Machine-learning estimates for materials that may not exist (not simulated directly)

ML-PBE0 run on cubic Er₂Mo₃O₁₂ [Ia3̄d, no. 230] (remark: without LO-TO splitting) finished: highest optical phonon frequency at Γ = 1016 cm-1
ML-r2SCAN meta-GGA run on rhombohedral Sr₂Ca₃V₃O₁₃ [R3̄m, no. 166] (remark: without LO-TO splitting) finished: highest optical phonon frequency at Γ = 937 cm-1
ML-r²SCAN+rVV10 run on Y2Te2S [R3m] (remark: without LO-TO splitting) finished: highest optical phonon frequency at Γ = 277 cm-1
ML-r2SCAN meta-GGA run on tetragonal Ba₅V₃O₁₂Br [P4₃2₁2, no. 96] (remark: without LO-TO splitting) finished: highest optical phonon frequency at Γ = 897 cm-1
ML-r²SCAN+U run on rhombohedral nickel metasilicate [R3̄, no. 148] (remark: without LO-TO splitting) finished: highest optical phonon frequency at Γ = 802 cm-1
ML-r2SCAN meta-GGA run on orthorhombic AgScBr₄ [Cmcm, no. 63] (remark: without LO-TO splitting) finished: highest optical phonon frequency at Γ = 274 cm-1
ML-r²SCAN+U run on trigonal LiZrMo₃O₈ [P3m1, no. 156] (remark: without LO-TO splitting) finished: highest optical phonon frequency at Γ = 785 cm-1
ML-PBEsol+U run on hexagonal SrIn₂AsP [P6₃mc, no. 186] (remark: without LO-TO splitting) finished: highest optical phonon frequency at Γ = 268 cm-1
ML-r2SCAN meta-GGA run on Hf2N2O [P-3m1] (remark: without LO-TO splitting) finished: highest optical phonon frequency at Γ = 699 cm-1
ML-r2SCAN meta-GGA run on BaCdH4Pt2O8 [C2/c] (remark: without LO-TO splitting) finished: highest optical phonon frequency at Γ = 3202 cm-1
ML-r²SCAN+rVV10 run on K3La9BrN6Cl11 [P4/nmm] (remark: without LO-TO splitting) finished: highest optical phonon frequency at Γ = 625 cm-1
ML-r2SCAN meta-GGA run on triclinic NaLa(SeO₄)₂ [P1̄, no. 2] (remark: without LO-TO splitting) finished: highest optical phonon frequency at Γ = 925 cm-1
ML-r2SCAN meta-GGA run on CaSeO4 [Cmce] (remark: without LO-TO splitting) finished: highest optical phonon frequency at Γ = 947 cm-1
ML-r²SCAN+U run on trigonal Ra₃Co₃(TeO₆)(PO₄)₂ [P321, no. 150] (remark: without LO-TO splitting) finished: highest optical phonon frequency at Γ = 1061 cm-1
ML-r2SCAN meta-GGA run on cubic MgPd₃ [Pm3̄m, no. 221] (remark: without LO-TO splitting) finished: highest optical phonon frequency at Γ = 242 cm-1
ML-r2SCAN meta-GGA run on monoclinic Gd₃NbAl₂SnO₁₂ [C2, no. 5] (remark: without LO-TO splitting) finished: highest optical phonon frequency at Γ = 797 cm-1
ML-HSE06 hybrid DFT run on monoclinic Sr₉Bi₂O₁₂ [C2/m, no. 12] (remark: without LO-TO splitting) finished: highest optical phonon frequency at Γ = 538 cm-1
ML-r2SCAN meta-GGA run on Sc6Si4O17 [P2/c] (remark: without LO-TO splitting) finished: highest optical phonon frequency at Γ = 1108 cm-1
ML-r2SCAN meta-GGA run on monoclinic MgGaAlSiN₄ [Pc, no. 7] (remark: without LO-TO splitting) finished: highest optical phonon frequency at Γ = 849 cm-1
ML-HSEsol run on orthorhombic Ga₂CoAsP₃H₃ [Cmc2₁, no. 36] (remark: without LO-TO splitting) finished: highest optical phonon frequency at Γ = 2512 cm-1
ML-r²SCANh run on orthorhombic calcium thioaluminate [Fddd, no. 70] (remark: without LO-TO splitting) finished: highest optical phonon frequency at Γ = 529 cm-1
ML-r2SCAN meta-GGA run on tetragonal Li₂BeGeS₄ [I4̄2m, no. 121] (remark: without LO-TO splitting) finished: highest optical phonon frequency at Γ = 518 cm-1
ML-r2SCAN meta-GGA run on triclinic Zn₂Cd₆HgS₆O₃ [P1̄, no. 2] (remark: without LO-TO splitting) finished: highest optical phonon frequency at Γ = 493 cm-1
ML-r2SCAN meta-GGA run on cubic CaLu₂O₄ [Fd3̄m, no. 227] (remark: without LO-TO splitting) finished: highest optical phonon frequency at Γ = 583 cm-1
ML-r²SCAN0 run on cubic Ba₃Sc₂Si₃O₁₂ [Ia3̄d, no. 230] (remark: without LO-TO splitting) finished: highest optical phonon frequency at Γ = 972 cm-1
ML-r2SCAN meta-GGA run on tetragonal ScPtGe₂ [P4/nmm, no. 129] (remark: without LO-TO splitting) finished: highest optical phonon frequency at Γ = 248 cm-1
ML-r2SCAN meta-GGA run on hexagonal yttrium scandate [P6₃/mmc, no. 194] (remark: without LO-TO splitting) finished: highest optical phonon frequency at Γ = 703 cm-1
ML-r2SCAN meta-GGA run on triclinic Sr₃H₄PbBr₄O₄ [P1, no. 1] (remark: without LO-TO splitting) finished: highest optical phonon frequency at Γ = 3667 cm-1
ML-r2SCAN meta-GGA run on Gd8W7Mo5O48 [P1] (remark: without LO-TO splitting) finished: highest optical phonon frequency at Γ = 1031 cm-1
ML-r2SCAN meta-GGA run on monoclinic Sc₂WO₆ [P2₁/c, no. 14] (remark: without LO-TO splitting) finished: highest optical phonon frequency at Γ = 861 cm-1
ML-r2SCAN meta-GGA run on tetragonal Zr₂CN [P4/mmm, no. 123] (remark: without LO-TO splitting) finished: highest optical phonon frequency at Γ = 576 cm-1
ML-r2SCAN meta-GGA run on trigonal SrAl₂Hf₂O₈ [P3̄c1, no. 165] (remark: without LO-TO splitting) finished: highest optical phonon frequency at Γ = 891 cm-1